These calculated values have been blurred a little, so none is exact.

Q: What is the approximate r2SCAN+rVV10 work of separation without relaxation for the VS₂/1L-ZrSe₃ junction? A: 0.13 J/m^2.
Approximate r2SCAN predicts the ideal work of separation with unrelaxed surfaces for crystalline Hf3NbN4 on amorphous HfO2 with 2 O/nm² between them (remark: a learned potential made the glass) to be about 3.71 J/m^2.
Within approximate r2SCAN+rVV10, the work of separation without relaxation for the NbSe₂/1L-HfS₂ junction comes to 0.4 J/m^2.
Approximate r2SCAN+rVV10 predicts the work of separation without relaxation for the TaC(100)/1L-α-In₂Se₃ (octahedral In down) junction (remark: the sheet didn't stay whole) to be 1.37 J/m^2.
With exchange and correlation described by approximate r2SCAN+rVV10, the work of separation without relaxation for monolayer HfSe2 on Co(10-10) is about 0.90 J/m^2.
Evaluating the ideal work of separation with unrelaxed surfaces for crystalline RuTc on amorphous Al2O3 with 2 O/nm² between them (remark: a learned potential made the glass) with approximate r2SCAN gives 1.5 J/m^2.
Here the ideal work of separation with unrelaxed surfaces for AlCa in contact with ZrO₂ (remark: a learned potential made the glass) is given by approximate r2SCAN as about 2.47 J/m^2.
Density functional theory with approximate r2SCAN+rVV10 puts the work of separation without relaxation for monolayer antimonene on NbS2 at about 0.36 J/m^2.
Property: ideal work of separation with unrelaxed surfaces; system: crystalline W in contact with ZrO₂, with 4.5 O/nm² at the interface (remark: a learned potential made the glass); approximate r2SCAN value: 5.07 J/m^2.
The approximate r2SCAN data give the ideal work of separation with unrelaxed surfaces for crystalline NbZr on amorphous HfO2 with 7 O/nm² between them (remark: a learned potential made the glass) as 2.66 J/m^2.
